Fe7Nb2Ru3(010) surface in P-1, no. 2 by ML-RPBE -> RPBE adsorption energy of N -1.37 eV
AlAu4Y2(01-18) surface in R-3m, no. 166 by an ML model of the study of adsorption in HSE06 (starting from r2SCAN's structures) -> energy of adsorption of CH3 from the Heyd–Scuseria–Ernzerhof (HSE06) functional 0.36 eV